Surrogate-model predictions for known or invented materials

formula; space group; system; method; remark; result
melt-quenched amorphous Hf-Zr-Al-O (cation ratio Hf:Zr:Al = 44:39:17); -; -; ML-r2SCAN with HSE06's shift; "a learned potential made the glass; this method failed a lab check"; predicted E_g (Tauc) 5.3 eV
ordered AuGa0.5Al0.5S2; I-4; -; ML-DFT (r2SCAN); -; average lattice thermal conductivity κ_L at 300 K without isotope scattering (Boltzmann transport equation, r2SCAN) 0.5 W/m-K
1L-InSe/CoSi2(111); -; -; ML-r2SCAN+rVV10; -; unrelaxed work of separation W_sep 0.3 J/m^2
AgZn/ZnO(0001) Schottky junction; -; -; ML-r2SCAN with HSE06 band edges; this method failed a lab check; barrier height Φ_Bn -0.1 eV
amorphous Al58Sc27Ta15 oxide; -; -; an ML model of a learned potential; -; density ρ 4.3 g/cm3
Au3Ti2Y6LiO12; P6_3/m; -; ML-DFT (r2SCAN); -; static k value 20
Sb4As3Se; Pm; -; ML-r2SCAN+rVV10; -; plasma frequency 4.6 eV
MgSr2BaSi2O8; P-3m1; Li replacing Mg, in the growth that favours it most; ML-r2SCAN with HSE06 band edges; further charges may be stable; formation energy (E_F = E_g/2) -0.8 eV
Ba2Ca6P3PdPt2; P2_1/m; -; ML-DFT (r2SCAN); -; formation energy from the elements -1.1 eV atom⁻¹
FeGa2ScTe7; P-1; -; ML-r2SCAN+rVV10; -; G-modulus 16 GPa
magnesium metasilicate (MgSiO3); C2/m; vacancy-mediated Si self-diffusion, ion charge: 1, path: the easiest; ML-HSE06 on a learned potential's paths; -; barrier height for migration 2.0 eV
tantalum dioxide (TaO2); Fm-3m; O_i migration, path: the easiest; ML-r2SCAN on a learned potential's paths; -; barrier height for migration 0.9 eV
melt-quenched amorphous Ti-Ge-Nb-Si-O (cation ratio Ti:Ge:Nb:Si = 55:23:11:11); -; -; ML-r2SCAN+rVV10; a learned potential made the glass; E 86 GPa
HfSc2Cs2Te6; C2/m; -; ML-r2SCAN+rVV10; -; hole mass 0.4 m0
GaZn2LiSe4; I-4; -; ML-DFT (r2SCAN); -; optical permittivity ε_opt 5.9
amorphous Al16Te66Se18; -; -; ML-r2SCAN with HSE06's shift; "a learned potential made the glass; this method failed a lab check"; predicted E_g (Tauc) 0.7 eV